# Machine-learning estimates for materials that may not exist

1. orthorhombic Ba2HfSe4 in Cmce: ML-r2SCAN+rVV10 stiffness matrix element C66 23.0 GPa
2. H2Si2O3 in Ccc2, at 300 K: ML-r²SCAN lattice thermal diffusivity (D_lat) 2.39 mm²/s
3. monoclinic C2H6OICl in P21/m: ML-r2SCAN + SOC conduction-band spin-splitting coefficient α 0.0000 eV Å
4. monoclinic Sr2InTaO6 in P21/c, 300 K: ML-r²SCAN isochoric heat capacity Cv 2.50 MJ/(m³ K)